| Formula | Space group | Functional | Remark | Band gap E_g including spin-orbit coupling (r2SCAN) [eV] |
|---|---|---|---|---|
| Na5Tb2Y3H40N20 | #11 | ML-r²SCAN + SOC | 4f levels left out | 3.5 |
| NaCaBi | #129 | ML-r²SCAN + SOC | - | 0.6 |
| GaTa3O9 | #62 | ML-r²SCAN + SOC | - | 3.2 |
| CsH2AsO4 | #33 | ML-r²SCAN + SOC | - | 4.8 |
| Sr2ZnSb2 | #36 | ML-r²SCAN + SOC | - | 0.5 |
| Rb4BaCd3F12 | #229 | ML-r²SCAN + SOC | - | 4.3 |
| CsAlP2Se3O4 | #5 | ML-r²SCAN + SOC | - | 3.1 |
| Ba6Sb2AsI3 | #12 | ML-r²SCAN + SOC | - | 1.2 |
| K2SrYbBi2 | #14 | ML-r²SCAN + SOC | - | 0.0 |
| C12H13CdCl2As5 | P-1 | ML-r²SCAN + SOC | - | 2.6 |
| CdPt(SO3)2 | #15 | ML-r²SCAN + SOC | - | 2.2 |
| KHfS3 | C2/c | ML-r²SCAN + SOC | - | 2.0 |
| Cs3PaTe4 | #65 | ML-r²SCAN + SOC | - | 0.7 |
| C24H40As2P2 | #2 | ML-r²SCAN + SOC | - | 3.5 |
| LiY2In3Se8 | #81 | ML-r²SCAN + SOC | - | 1.8 |
| C16H17MgO5 | #2 | ML-r²SCAN + SOC | - | 3.1 |
| CsAgAu2S2 | #12 | ML-r²SCAN + SOC | - | 1.7 |
| Ca3Sc4O9 | #146 | ML-r²SCAN + SOC | - | 4.3 |
| Ti(SO3)2 | P21/c | ML-r²SCAN + SOC | - | 2.2 |
| NaYSi3O8 | #2 | ML-r²SCAN + SOC | - | 5.6 |
| Tl4Ti2(NO4)Br9 | #115 | ML-r²SCAN + SOC | - | 1.7 |
| PbPt(PO4)2 | #12 | ML-r²SCAN + SOC | - | 1.9 |
| BaCaZnSe3 | #63 | ML-r²SCAN + SOC | - | 2.2 |
| C7H12AgN5S3 | #2 | ML-r²SCAN + SOC | - | 3.5 |